Estimates from a network trained on simulations for possibly hypothetical materials (not calculations).

ML-HSE06 predicts that Sr₂Fe₂OS₂Br₂ [I4/mmm, No. 139] has an electronic permittivity of 4.69.
ML-r²SCAN gives Ta13VZn3GeC10 [P3m1] a bulk modulus of 239 GPa.
ML-r²SCAN predicts that an Ag₃In/GaSb(001) stack has an interface energy of 0.56 J/m².
ML-r²SCAN gives a ThRh₂Si₂(103) slab [I4/mmm, No. 139] a work function of 3.95 eV.